Surrogate-model predictions for real and hypothetical materials (not calculations).

Crystal & Space group & System & Theory & Lattice thermal diffusivity α$_{L}$ [mm²/s] \\
\hline
GaTaO$_{4}$ & Pnc2, no. 30 & absolute temperature 300 K & ML-r2SCAN & 2.10 \\
CoHPO$_{3}$·H$_{2}$O & Pca2$_{1}$, no. 29 & absolute temperature 300 K & ML-r2SCAN+U & 1.11 \\
SiOSe & P2$_{1}$/c, no. 14 & absolute temperature 300 K & ML-r2SCAN+rVV10 & 1.59 \\
LaNbO4 & P2/c & at 300 K & ML-r2SCAN & 2.31 \\
Ba$_{2}$Nb$_{2}$O$_{7}$ & Cmcm, no. 63 & absolute temperature 300 K & ML-r2SCAN & 1.17 \\
Sr9Cu5Ni6F40 & P312 & at 300 K & ML-r2SCAN & 0.50 \\
LaScSi$_{2}$O$_{7}$ & C2, no. 5 & absolute temperature 300 K & ML-r2SCAN & 2.52 \\
Pd4SiP8 & I41/a & at 300 K & ML-r2SCAN & 3.25 \\
SrCl$_{2}$ & Pbca, no. 61 & absolute temperature 300 K & ML-r2SCAN+rVV10 & 0.91 \\
Mg4Tl8SnPb3O24 & P-1 & at 300 K & ML-r2SCAN+U & 1.02 \\
Ba$_{4}$CrTaO$_{8}$ & Cmmm, no. 65 & absolute temperature 300 K & ML-r2SCAN+U & 2.49 \\
CaGa$_{2}$Mo$_{2}$O$_{10}$ & Cc, no. 9 & absolute temperature 300 K & ML-r2SCAN & 0.68 \\